None of the values below was calculated or measured; each is a machine-learned estimate of what the named method would yield. Some random noise has been added.

If ML-HSE06 is used for Sr occupying one Si site and the Ga-on-Ge substitution side by side in SiGe, ordered as zinc blende (the real alloy is random), the resulting complex binding energy (sum of the two neutral formation energies minus that of the neutral pair) is 1.0 eV.
The entry for SiGe (F-43m) containing the Se_Si substitutional defect and an interstitial Fe atom as nearest neighbours records the ML-HSE06 pairing energy (isolated neutral defects minus neutral pair, positive if bound) as 0.6 eV.
The ML-r2SCAN result for the interface segregation energy (referenced to the dopant inside the semiconductor, negative if the best interface site attracts it) of the S_i defect at an interface site in the NbGe2/Si(111) stack (remark: an idealized interface) is -2.2 eV.
For the B_i defect held at a vacancy decorated with four Ga on adjacent substitutional sites in Si (Fd-3m) (remark: all defects neutral), the binding energy of the added interstitial expected from ML-HSE06 is 3.79 eV.
In this work, the relaxed interfacial work of separation for the Cu(111)-on-Ni2Si(210) (Co2Si structure) interface carrying 9.7 S atoms per square nanometre (remark: not checked against measurements) at the ML-r2SCAN level is about 1.3 J/m2.
With exchange and correlation described by ML-HSE06, the pair binding energy (neutral charge states, negative if unbound) for one Ta atom in place of a host Be atom directly beside one vanadium atom in place of a host Be atom in wurtzite BeO is about 1.61 eV.
Density functional theory with ML-HSE06 puts the neutral-state binding energy for one P atom in place of a host S atom and the Cl interstitial in adjacent positions in the WS2 (P63/mmc) lattice at 1.95 eV.
The predicted pair binding strength (energy by which the neutral pair lies below its separate neutral constituents) for an extra vanadium atom between lattice sites paired with a single Cd atom replacing In at nearest-neighbour distance in crystalline InGaZnO4, with Ga and Zn ordered in rows, using ML-HSE06, is 3.42 eV.
Turning to the first-neighbour pair formed by N on the O sublattice and an interstitial Hf atom in polar orthorhombic HfO2, the ML-HSE06 pair binding strength (energy by which the neutral pair lies below its separate neutral constituents) amounts to about 4.9 eV.
Based on ML-HSE06, the defect binding energy (pair and separate parts all uncharged, positive means bound) for interstitial Ru directly beside an extra Co atom between lattice sites in zinc-blende CdTe is estimated at 2.40 eV.
This section concerns an overlayer of In(101) on Al-ended 211 MAX-type Ta2AlC(0001) with a sheet density of 7.2e14 Cr atoms per cm² at the buried interface (remark: not checked against measurements), whose work of adhesion (energy per area to part the interface into relaxed surfaces, leaving the impurity where the energy is lower) in ML-r2SCAN is 2.1 J/m2.
Within ML-r2SCAN, the relaxed interfacial work of separation for the Ir(001)/TiO2(100) (rutile structure) interface with Cl at an areal density of 9.9 nm^-2 (remark: not checked against measurements) comes to about 0.1 J/m².
ML-r2SCAN separation energy per unit area (after relaxation, impurity kept on the side that minimizes the energy) for a layer of Mg(0001) on a substrate of YSi(010) (CrB structure) with B at a dose of 3.1e14 cm^-2 sandwiched between them (remark: not checked against measurements): about 1.9 J/m2.
The ML-HSE06 prediction for the defect binding energy (pair and separate parts all uncharged, positive means bound) of the nearest-neighbour pair of Cu on a host lattice site and Co at an interstitial site in Si (Fd-3m) is 1.8 eV.
The interfacial work of separation obtained with ML-r2SCAN for Zr-ended CaZrO3(010) (orthorhombic perovskite structure) covered first with 0.85 ML of Cl and then with Ag(111) (remark: not checked against measurements) is about 0.6 J/m2.
With exchange and correlation described by ML-HSE06, the binding energy (neutral pair relative to its separate neutral parts, positive if bound) for a pair of adjacent defects in BAs (F-43m) comprising the As vacancy and substitutional Be on the B site is about 1.8 eV.
